formula, space group, system, functional, surface energy [J/m²]
HgPd4F12, I4/mmm, (001) surface, ML-r²SCAN, 0.45
ThOsAs3, No. 57, (211) slab, ML-r²SCAN, 1.13
Ac4AsS3, No. 166, (11-23) slab, ML-r²SCAN, 0.74
NiZr4S8, No. 12, (100) slab, ML-r2SCAN+rVV10, 0.47
garnet-type Ca3Ga2Ge3O12, -, (110) slab, ML-r²SCAN, 1.69
Si3N4, No. 220, (110) slab, ML-r²SCAN, 2.84
Zr2BeB3, No. 148, (0001) slab, ML-GGA-PBEsol, 3.01
LiAlSe2, Cc, (001) surface, ML-r2SCAN+rVV10, 0.65